Q: What does ML-r2SCAN give for RbZr$_{5}$ON$_{5}$ (P2$_{1}$/m, #11)?
A: The estimated bandgap is 0.00 eV.

Task: estimate the ML-r²SCAN+rVV10 with HSE06 band edges result for 1L-SnSe$_{2}$ contacted by Zn (10$\bar{1}$0) (remark: this method failed a lab check).
Answer: Schottky barrier height for electrons 0.06 eV

Q: What does ML-r2SCAN give for Zr3O5(TeO3) (P-1)?
A: The estimated bandgap is 3.52 eV.

Task: estimate the ML-r²SCAN+rVV10 result for 1L-α-In$_{2}$Se$_{3}$ (tetrahedral In down) contacted by Re (0001).
Answer: unrelaxed interfacial cleavage energy 3.04 J m-2

Task: estimate the ML-r²SCAN+rVV10 result for tungsten carbide (W$_{2}$C) (R$\bar{3}$m, #166).
Answer: estimated bandgap 0.00 eV

Q: What does ML-HSE06 + SOC give for the In$_{0.1875}$Al$_{0.125}$Ga$_{0.6875}$As$_{0.875}$Sb$_{0.125}$/AlSb interface, strained to GaAs (001) (remark: this method failed a lab check)?
A: The conduction band offset of AlSb with respect to In$_{0.1875}$Al$_{0.125}$Ga$_{0.6875}$As$_{0.875}$Sb$_{0.125}$ is 0.05 eV.

Q: What does ML-r2SCAN give for Lu$_{2}$CSe(10$\bar{1}$0) (P6$_{3}$/mmc, #194)?
A: The surface energy σ is 1.14 J m-2.

Q: What does ML-r2SCAN give for VCr2Mn (F-43m)?
A: The ρ(300 K) is 18.4 μΩ cm.